crystal & symmetry & theory & result \\
\hline
Sc₂CuO₄ & I4/mmm & ML-DFT-r2SCAN & mh (∥ ab) 0.55 mₑ \\
Ba₂NiC₂ & P3̄m1 & ML-DFT-r2SCAN & cohesive energy 4.97 eV per atom \\
Cu₆SnTa₆SiO₂₂ & R3̄ & ML-r2SCAN+U shifted to the HSE06 gap & direct optical absorption onset E_onset at 10 μm⁻¹ 3.25 eV \\
SrGa₂Se₂Te₂ & Cccm & ML-r2SCAN+rVV10 & elastic constant C11 75 GPa \\
Hf₁₂Mn₃PtO₄ & Amm2 & ML-DFT-r2SCAN & minimum unscreened plasma energy over polarizations 1.26 eV \\
Ga₅CuAg₂ & I4/mmm & ML-DFT-r2SCAN & elastic constant C12 67 GPa \\
Mg3BeGa8Se16 & P-3 & ML-DFT-r2SCAN & mean atomic volume 24.5 A^3/atom \\
YTiNi & P4/nmm & ML-DFT-r2SCAN & N(EF) with SOC 0.96 per eV per atom \\